Compound & Space group & System & Theory & Ionization potential [eV] \\
\hline
KBaLaIrO$_{6}$ & F-43m, no. 216 & (110)-oriented surface & ML-r2SCAN & 5.00 \\
KGd$_{2}$CuTe$_{4}$ & Cmcm, no. 63 & (130)-oriented surface & ML-r2SCAN & 4.57 \\
CsK$_{2}$YTa$_{2}$O$_{8}$ & P-3, no. 147 & (0001)-oriented surface & ML-r2SCAN & 6.10 \\
BeZr$_{4}$Ta$_{2}$Br$_{12}$ & P-1, no. 2 & (100)-oriented surface & ML-r2SCAN+rVV10 & 4.31 \\
Tl$_{3}$SbO$_{4}$ & P6$_{3}$, no. 173 & (10-12)-oriented surface & ML-r2SCAN+rVV10 & 5.34 \\
Ag$_{2}$HgTiSe$_{4}$ & Pmn2$_{1}$, no. 31 & (010)-oriented surface & ML-r2SCAN+rVV10 & 5.70 \\
rubidium iodide & Pm-3m, no. 221 & (110)-oriented surface & ML-r2SCAN & 5.38 \\
SrGdFeTiO$_{6}$ & Pc, no. 7 & (010)-oriented surface & ML-r2SCAN & 5.62 \\
cobalt(III) oxide hydroxide & Pmn2$_{1}$, no. 31 & (110)-oriented surface & ML-r2SCAN+U & 5.49 \\
Rb$_{2}$GeW$_{3}$O$_{12}$ & P4$_{3}$32, no. 212 & (110)-oriented surface & ML-r2SCAN & 6.91 \\
BaMg3O4 & P21/m & (10-1) surface & ML-r2SCAN & 3.90 \\
Hf$_{8}$O$_{15}$ & P1, no. 1 & (010)-oriented surface & ML-r2SCAN & 3.66 \\